According to ML-r2SCAN, CaAgAuSi2 (space group #119) has a G of 44.9 GPa. At the ML model of the study of a defect (r2SCAN+rVV10, against HSE06's band edges) level, substitutional Sm on the Mg site in MgO2 (space group #164) (remark: further charges may be stable) shows a defect formation energy for a midgap Fermi level, minimized over the allowed atomic chemical potentials of 2.18 eV. According to ML-HSE06, MgAl2Si10O24 (space group #29) has an electronic contribution to the dielectric constant of 2.10. According to ML-r2SCAN, SbAsS3 (space group #14) has an electronic contribution to the dielectric constant from r2SCAN of 7.39. According to ML-r2SCAN+rVV10 with HSE06 band edges, substitutional Fe on the Cd site in ordered CdSe0.5S0.5 (space group #115) (remark: further charges may be stable) has a (+/0) defect level above the top of the valence band of 0.81 eV. According to ML-r2SCAN with hybrid band edges, amorphous Y2O3 on 4H-SiC (remark: a learned potential made the glass; this method failed a lab check) has a conduction band discontinuity (barrier for electrons) of -0.21 eV. At the ML-r2SCAN level, CoPd8Zn2 (space group #12) shows an estimated electronic band gap of 0.00 eV. According to ML-r2SCANh, ordered Sr0.5Ca0.5NbNO2 (space group #164) has a static relative permittivity of 44.8. At the ML-HSE06+SOC level, AlAs0.5P0.5/In0.5Ga0.5P on GaAs(001) (remark: this method failed a lab check) shows a valence band offset Ev(AlAs0.5P0.5) − Ev(In0.5Ga0.5P) of -0.25 eV. According to ML-r2SCAN+rVV10, ordered KSbSe0.5S1.5 (space group #1) has an effective mass of holes of 1.08 m_e. According to ML-r2SCAN with HSE06 band edges, a Ta3B4/Si(001) Schottky junction (remark: this method failed a lab check) has an electron barrier height of 0.49 eV. At the ML-r2SCAN+rVV10 level, C11H8O4 (space group P-1) shows an estimated electronic band gap of 2.49 eV. At the ML-r2SCAN level, the (3 1 0) facet of Tm2GeTe4 (space group #227) shows an E_surf of 0.39 J/m^2. At the ML-r2SCAN+rVV10 level, a neutral S vacancy in Y2SnS4 (space group Fd-3m) (S-rich) shows an E_f of 3.84 eV. At the ML-r2SCAN+U level, ZnMn3TeO10 (space group #102) (at a temperature of 300 K) shows a lattice thermal conductivity without isotope scattering of 12.8 W/(m·K). According to ML-HSE06, La3YN4O16 (space group #4) has an estimated electronic band gap of 5.38 eV.